{"formula": "GaTaO4", "sg": "P2/c", "case": "H in an interstitial position (H_i)", "xc": "ML-HSE06", "remark": "further charges may be stable", "(0/−) charge transition level above the VBM [eV]": 4.81}